compound, symmetry, case, functional, remark, result
amorphous Si56Y32Al12 oxynitride with 50% N, -, -, ML-r2SCAN+rVV10, a learned potential made the glass, Young's modulus (Y) 141 GPa
SrYCuSe2S, "Cmcm, orthorhombic", Li_Cu, ML-r2SCAN+rVV10 with HSE06 band edges, further charges may be stable, (−/0) level relative to the valence band maximum 1.72 eV